Estimates for ideal, clean interfaces

| Compound | Functional | Remark | Work of separation [J/m²] |
|---|---|---|---|
| R-3m RbLuO2(10-14) on Pmc21 ScAlN2(010) [wurtzite (10-10)] | surrogate r2SCAN+rVV10 | - | 1.3 |
| nickel(111) in contact with rock salt-type titanium carbide (001) | surrogate r2SCAN+rVV10 | this method has passed no lab check, and failed one on pairs that react | 3.4 |
| Ni(001) on PbF2(110) (fluorite structure) | surrogate r2SCAN+rVV10 | this method failed a lab check: a work of adhesion's change between two substrates | 0.9 |
| orthorhombic silver sulfate (011) on a cubic copper tantalum telluride (110) substrate | surrogate r2SCAN+rVV10 | - | 0.7 |
| P63/mcm Y5Si3(10-10) on Fm-3m GeTe(100) | surrogate r2SCAN+rVV10 | this method failed a lab check: work of separation | 2.3 |
| Pnma Ni3B(001) on P42/mnm MgF2(110) | surrogate r2SCAN+rVV10 | this method failed a lab check: work of separation | 0.8 |
| Pnnm NiSb2(010) on I-42m Cu2HgGeS4(001) | surrogate r2SCAN+rVV10 | this method failed a lab check: work of separation | 0.6 |
| Fm-3m DyH2(111) on Fd-3m ZrMo2(100) | surrogate r2SCAN+rVV10 | - | 2.6 |
| rhenium(0001) in contact with wurtzite-type gallium nitride (10−10) | surrogate r2SCAN+rVV10 | this method failed its lab check | 2.6 |
| cubic silver(100) on a monoclinic zinc tungstate (110) substrate | surrogate r2SCAN+rVV10 | this method failed a lab check: work of separation | 0.8 |
| hexagonal rhenium(10-10) on a cubic platinum diphosphide (110) substrate | surrogate r2SCAN+rVV10 | this method failed a lab check: work of separation | 3.4 |
| cubic rhodium(111) on a tetragonal cobalt(II) fluoride (100) substrate | surrogate r2SCAN+rVV10 | this method failed a lab check: work of separation | 0.7 |
| cubic vanadium(111) on a tetragonal Ba2HfS4(001) substrate | surrogate r2SCAN+rVV10 | this method failed a lab check: work of separation | 1.7 |
| orthorhombic dicobalt silicide (100) on a tetragonal La2Pd2O5(100) substrate | surrogate r2SCAN+rVV10 | this method failed a lab check: work of separation | 2 |
| orthorhombic YCuS2(001) on a cubic barium fluoride (111) substrate | surrogate r2SCAN+rVV10 | - | 0.4 |
| tetragonal indium bismuthide (001) on a rhombohedral gallium fluoride (10-14) substrate | surrogate r2SCAN+rVV10 | this method failed a lab check: work of separation | 0.5 |